{"formula": "tetragonal Al2Ga2Mg", "sg": "I4/mmm, No. 139", "xc": "ML-DFT (r2SCAN)", "ε2 at 2 eV excluding the intraband (Drude) term": 41}
{"formula": "cubic GeSn3", "sg": "Pm-3m, No. 221", "xc": "ML-DFT (r2SCAN)", "ε2 at 2 eV excluding the intraband (Drude) term": 24}
{"formula": "Ti2V3Si4", "sg": "P21/c", "xc": "ML-DFT (r2SCAN)", "ε2 at 2 eV excluding the intraband (Drude) term": 18}
{"formula": "orthorhombic Sn2MoCu", "sg": "Cmcm, No. 63", "xc": "ML-DFT (r2SCAN)", "ε2 at 2 eV excluding the intraband (Drude) term": 20}
{"formula": "HfAl2P", "sg": "P42/mmc", "xc": "ML-DFT (r2SCAN)", "ε2 at 2 eV excluding the intraband (Drude) term": 22}
{"formula": "monoclinic GaPd6Ca2B", "sg": "C2/m, No. 12", "xc": "ML-DFT (r2SCAN)", "ε2 at 2 eV excluding the intraband (Drude) term": 19}
{"formula": "hexagonal Nb2Ti6SiB4", "sg": "P63/mmc, No. 194", "xc": "ML-DFT (r2SCAN)", "ε2 at 2 eV excluding the intraband (Drude) term": 22}
{"formula": "orthorhombic AgSc2La", "sg": "Immm, No. 71", "xc": "ML-DFT (r2SCAN)", "ε2 at 2 eV excluding the intraband (Drude) term": 18}
{"formula": "cubic Al2Lu", "sg": "Fd-3m, No. 227", "xc": "ML-DFT (r2SCAN)", "ε2 at 2 eV excluding the intraband (Drude) term": 39}
{"formula": "cubic Fe2CoS4", "sg": "Fd-3m, No. 227", "xc": "ML-DFT (r2SCAN)", "ε2 at 2 eV excluding the intraband (Drude) term": 15}
{"formula": "Pt2As", "sg": "P63/mmc", "xc": "ML-DFT (r2SCAN)", "ε2 at 2 eV excluding the intraband (Drude) term": 23}
{"formula": "cubic PdAsAg", "sg": "P213, No. 198", "xc": "ML-DFT (r2SCAN)", "ε2 at 2 eV excluding the intraband (Drude) term": 17}
{"formula": "orthorhombic Ag20Ga21Ba4Sb7", "sg": "Amm2, No. 38", "xc": "ML-DFT (r2SCAN)", "ε2 at 2 eV excluding the intraband (Drude) term": 25}
{"formula": "monoclinic PtRhIn4", "sg": "C2/c, No. 15", "xc": "ML-DFT (r2SCAN)", "ε2 at 2 eV excluding the intraband (Drude) term": 14}
{"formula": "Ba2Ag3Ga4Ge", "sg": "P-4m2", "xc": "ML-DFT (r2SCAN)", "ε2 at 2 eV excluding the intraband (Drude) term": 15}
{"formula": "tetragonal Ga4PdBa5", "sg": "P4/mmm, No. 123", "xc": "ML-DFT (r2SCAN)", "ε2 at 2 eV excluding the intraband (Drude) term": 13}